Estimated by a model fitted to DFT

- GaN (P63mc), Te(N) diffusing via V(N) in charge state -2, wurtzite: ML-HSE06 migration barrier 4.7 eV
- cubic In2O3, La substituting for In beside a Br atom occupying an O site: ML-estimated HSE06 pair binding energy for a Fermi level at the host's own trapped hole's level -0.02 eV
- wurtzite AlN, H at an interstitial site directly beside Lu occupying one Al site: ML-estimated HSE06 binding energy of the pair in charge state +1 0.64 eV
- CuAu-I ordered InGaAs2 (P-4m2), C_As-C_As pair, an ordered alloy: surrogate HSE06 energy released by the reaction C_As(-1) + C_As(-1) → C_As–C_As(-2) -0.48 eV
- HfSiO4 (I41/amd), Ru interstitial, q = +4, zircon-type: estimated r2SCAN migration barrier 1.54 eV
- monoclinic ZrO2 (P21/c), Y substituting for Zr next to Zn at a Zr site: surrogate HSE06 binding energy at E_F = the host's own trapped hole's level 0.82 eV
- germanium, +1 state of the Cu_Ge–V_Ge complex: ML-estimated HSE06 migration barrier 0.81 eV
- C (Fd-3m), Mg on C's site next to interstitial O: estimated HSE06 energy lowering upon pairing, Mg_C(+1) + O_i(0) → Mg_C–O_i(+1) 3.89 eV
- 4H-SiC, complex of S on the C site and a Be atom at an interstitial site: surrogate HSE06 (remark: shallow levels aren't counted) transition level above valence band (+4/+2) 0.85 eV
- hexagonal La2O3 (P-3m1), Al on the La site paired with substitutional As on the O sublattice: surrogate HSE06 (remark: shallow levels aren't counted) transition level below conduction band (+1/0) 2.71 eV
- bcc Ta, N_Ta with a neighbouring V_Ta: ML-estimated r2SCAN migration energy 1.36 eV
- zinc-blende GaSb (F-43m), Sn on the Ga site beside a F atom occupying a Sb site: surrogate HSE06 binding energy with the Fermi level at mid-gap 0.67 eV